Calculated results with some random noise added

m-HfO2, defect pair of Sn on the Hf site and Ti on the Hf site / approximate HSE06 / complex binding energy (> 0 is attractive) for neutral pair from neutral constituents -0.02 eV